ML-r²SCAN+rVV10 gives bilayer GeP2Se6 (remark: this method failed a lab check) a work of separation of 0.27 J/m². ML-r²SCAN+rVV10 with HSE06 band edges gives HfO2(110) (Pca21) on top of cubic RuSi(110) a valence-band offset (HfO2 minus RuSi) of -3.9 eV. ML-DFT-r2SCAN predicts that Mg3ZrIr2O9 (P63/mmc) (remark: without LO-TO splitting) has a highest phonon wavenumber at q = 0 (without LO–TO splitting) of 763 cm^-1. ML-RPBE gives the (131) surface of Sc18MnAl3Zn16 (Cmmm) a DFT-RPBE adsorption energy E_ads of O of -2.9 eV.